Surrogate-model predictions

RuB2 (001) grown on Sr4P2O (001)
functional: ML-estimated r2SCAN+rVV10
remark: this method failed a lab check: work of separation
work of separation (WoS): 2.41 J/m2

In (101) grown on AlInAs2 (100) [zincblende (110)]
functional: ML-estimated r2SCAN+rVV10
remark: this method failed a lab check: work of separation
work of separation (WoS): 0.78 J/m2

P21/m Pt6Si5(001) on I4/mmm TiAl3(101)
functional: ML-estimated r2SCAN+rVV10
work of separation (WoS): 3.83 J/m2

AlF3 (0001) grown on IrF3 (0001)
functional: ML-estimated r2SCAN+rVV10
work of separation (WoS): 0.76 J/m2

Im-3m Nb(110) on Pm-3m Sc3InN(110)
functional: ML-estimated r2SCAN+rVV10
work of separation (WoS): 2.39 J/m2